Estimates from a network trained on simulations for known or invented materials (not first-principles results)

Compound, Space group, Case, Theory, Result
TlBiP2S7, No. 1, at T = 300 K, ML-r2SCAN, isotopically pure lattice thermal conductivity 0.5 W/(m K)
ordered Bi2Se0.5S2.5, No. 166, at T = 300 K, ML-r²SCAN+rVV10, isotopically pure lattice thermal conductivity 1.9 W/(m K)
neodymium gallium garnet (Nd3Ga5O12), -, at T = 300 K, ML-r2SCAN, isotopically pure lattice thermal conductivity 8 W/(m K)
PuIBrCl, Imm2, -, ML-r²SCAN+rVV10, mean lattice thermal conductivity with one isotope of each element at 300 K by the Boltzmann equation in r2SCAN 1.1 W/(m K)
Ra3WO6, No. 2, at T = 300 K, ML-r2SCAN, isotopically pure lattice thermal conductivity 0.9 W/(m K)
ErNi2ScO5, P21/c, at 300 K, ML-r²SCAN+U, isotopically pure lattice thermal conductivity 5 W/(m K)
AgNiF3, Pnma, at 300 K, ML-r²SCAN+U, isotopically pure lattice thermal conductivity 1.7 W/(m K)
Ag2HgSnSe2S2, No. 1, at T = 300 K, ML-r2SCAN, isotopically pure lattice thermal conductivity 0.32 W/(m K)
Pd3TiO8, No. 10, temperature: 300, ML-r2SCAN, mean lattice thermal conductivity with one isotope of each element at 300 K by the Boltzmann equation in r2SCAN 23 W/(m K)
CuInHfSe4, No. 74, at T = 300 K, ML-r2SCAN, isotopically pure lattice thermal conductivity 2.1 W/(m K)
NaMgAlP2, No. 10, temperature: 300, ML-r2SCAN, mean lattice thermal conductivity with one isotope of each element at 300 K by the Boltzmann equation in r2SCAN 4 W/(m K)
TiFeRhW5O20, P3m1, at 300 K, ML-r2SCAN, isotopically pure lattice thermal conductivity 2.9 W/(m K)
Cu2CdGeTe4, I-42m, at 300 K, ML-r²SCAN+rVV10, isotopically pure lattice thermal conductivity 5 W/(m K)
BaCa2Gd3Cu3S9, P1, -, ML-r²SCAN+rVV10, mean lattice thermal conductivity with one isotope of each element at 300 K by the Boltzmann equation in r2SCAN 1.6 W/(m K)
ZrBe2Ge7N12, No. 12, at T = 300 K, ML-r2SCAN, isotopically pure lattice thermal conductivity 31 W/(m K)
MgSe, P63/mmc, at 300 K, ML-r2SCAN, isotopically pure lattice thermal conductivity 5 W/(m K)
Cd4HgTe5, I-4, at 300 K, ML-r²SCAN+rVV10, isotopically pure lattice thermal conductivity 1.4 W/(m K)
wurtzite-derived cadmium germanium nitride, -, at T = 300 K, ML-r2SCAN, isotopically pure lattice thermal conductivity 27 W/(m K)
Te2F, No. 1, at T = 300 K, ML-r²SCAN+rVV10, isotopically pure lattice thermal conductivity 1.0 W/(m K)
KBaC2N9, No. 11, temperature: 300, ML-r2SCAN, mean lattice thermal conductivity with one isotope of each element at 300 K by the Boltzmann equation in r2SCAN 0.8 W/(m K)
SrCd2Br6·8H2O, No. 18, at T = 300 K, ML-r2SCAN, isotopically pure lattice thermal conductivity 0.8 W/(m K)
Zn2PtO4, No. 91, at T = 300 K, ML-r2SCAN, isotopically pure lattice thermal conductivity 19 W/(m K)
Ba4YBeSbO9, P4/mmm, at 300 K, ML-r2SCAN, isotopically pure lattice thermal conductivity 3.0 W/(m K)
Li2BaCa(TaO4)2, C2/c, at 300 K, ML-r2SCAN, isotopically pure lattice thermal conductivity 2.0 W/(m K)